Output of a DFT surrogate

Task: estimate the ML-HSE06 result for Ti2IrO6 (space group Ibam, orthorhombic).
Answer: heat of formation -2.28 eV atom⁻¹

Task: estimate the ML-r2SCAN result for YBeCo3BiP9 (space group F-43m).
Answer: heat of formation -0.42 eV atom⁻¹